Approximate values from a learned model for known or invented materials (not simulated directly):

ML-r2SCAN meta-GGA predicts that Tb3In5S12 (space group P21/m, no. 11) has an effective mass of a hole (m*h) of 2.1 m₀. ML-r²SCAN+D3 predicts that amorphous gallium-germanium-sulfur (15 at.% Ga, 5 at.% Ge and 80 at.% S) (remark: a learned potential made the glass) has a predicted band gap excluding tail states of 1.8 eV. ML-r²SCAN+rVV10 predicts that Ti2CO2 (space group P3m1, no. 156) has a shear modulus of 70 GPa. ML-HSE06 hybrid DFT predicts that lanthanum sulfide(10-2) (space group P21/m, no. 11) (from the bulk band edges) has an ionization potential (IP) of 6.1 eV. ML-HSE06 hybrid DFT gives C on Se's site in Ag2PSe3 (space group P212121) (remark: further charges may be stable) an E(0/-1) - E_VBM of 0.7 eV. ML-HSE06 hybrid DFT gives K3Tl3MgBr8 (space group R-3m, no. 166) a predicted energy band gap of 4.1 eV. ML-RPBE predicts that Zr2Ta3Si4(001) (space group P21/c, no. 14) has a RPBE-calculated adsorption energy E_ads for OH of -1.6 eV. ML-r²SCAN+rVV10 gives AlPSe2S2 (space group P1, no. 1) a bulk modulus B0 of 26 GPa. ML-r2SCAN meta-GGA gives Zr4CoNiAs2 (space group Pm, no. 6) an intraband plasma frequency of 2.3 eV. ML-r²SCAN+rVV10 with HSE06 band edges gives sulfur-site ruthenium (Ru_S) in BaLaAgSeS2 (space group Cmcm, no. 63) (remark: further charges may be stable) an E(0/-1) - E_VBM of 1.4 eV. ML-r²SCAN+rVV10 gives Ta2Si(101) covered by Pt3Sn(111) (remark: this method failed a lab check) an interface separation energy of 4.2 J/m². ML-r2SCAN meta-GGA gives LaMgPd (space group Pnma, no. 62) a bulk resistivity at room temperature of 58 μΩ-cm.